Estimated by a model fitted to DFT

estimated r²SCAN+rVV10 run on NbGa3(001) (I4/mmm)/GeAsSe(001) (Pnna) (remark: this method failed a lab check: work of separation) finished: work of separation = 1.1 J/m^2
estimated r²SCAN+rVV10 run on LaRu2(100) (Fd-3m)/HfC(100) (Fm-3m) finished: work of separation = 2.6 J/m^2
estimated r²SCAN+rVV10 run on Fe3Al2Si4(010) (Cmcm)/Na(110) (Im-3m) finished: work of separation = 1.3 J/m^2
estimated r²SCAN+rVV10 run on Ru7B3(10-10) (P63mc)/La2SiO5(100) (P21/c) (remark: this method failed a lab check: work of separation) finished: work of separation = 1.6 J/m^2
estimated r²SCAN+rVV10 run on Pb(001) on O-ended PtCoO2(0001) (delafossite structure) (remark: this method has passed no lab check, and failed one on pairs that react) finished: work of separation = 2.3 J/m^2
estimated r²SCAN+rVV10 run on Mo3B2(110) (P4/mbm)/HoNiSb(110) (F-43m) (remark: this method failed a lab check: work of separation) finished: work of separation = 3.4 J/m^2
estimated r²SCAN+rVV10 run on TiGe2(001) (Fddd)/Hf(0001) (P63/mmc) finished: work of separation = 3.8 J/m^2
estimated r²SCAN+rVV10 run on VB(010) (Cmcm)/KSnAs(10-10) (P63mc) (remark: this method failed a lab check: work of separation) finished: work of separation = 2.6 J/m^2
estimated r²SCAN+rVV10 run on CsCuO(010) (Cmcm)/K2Te(111) (Fm-3m) finished: work of separation = 0.4 J/m^2
estimated r²SCAN+rVV10 run on La(0001) (P63/mmc)/BP(110) (F-43m) (remark: this method failed a lab check: work of separation) finished: work of separation = 2.5 J/m^2
estimated r²SCAN+rVV10 run on CuGaS2(101) (I-42d)/LaVO4(001) (P21/c) finished: work of separation = 0.5 J/m^2
estimated r²SCAN+rVV10 run on P21212 Pd7Se4(100) on P21/c HfO2(10-1) (remark: this method failed a lab check: work of separation) finished: work of separation = 1.1 J/m^2
estimated r²SCAN+rVV10 run on Ti6Ge5(010) (Ibam)/SrHg(100) (Pm-3m) finished: work of separation = 1.9 J/m^2
estimated r²SCAN+rVV10 run on Ba3SnO(110) (Pm-3m)/Ti2O(0001) (P-3m1) finished: work of separation = 1.3 J/m^2
estimated r²SCAN+rVV10 run on WSe2(0001) (P63/mmc)/Ba2SnO4(001) (I4/mmm) finished: work of separation = 0.4 J/m^2
estimated r²SCAN+rVV10 run on interface between Cr(110) and calcium hexaboride-structured YB6(111) (remark: this method has passed no lab check, and failed one on pairs that react) finished: work of separation = 3.4 J/m^2